Estimated by a model fitted to DFT

| Formula | Case | Functional | Remark | Result |
|---|---|---|---|---|
| zinc-blende SiGe | 1NN complex of one Ni atom in an interstitial position with In substituting for Si, an ordered alloy | surrogate HSE06 | shallow levels aren't counted | transition level above valence band (+1/0) 0.03 eV |
| Si-I | Pt on Si's site next to interstitial Cu | ML-predicted HSE06 | shallow levels aren't counted | location of ε(0/-1) above the valence band edge 0.84 eV |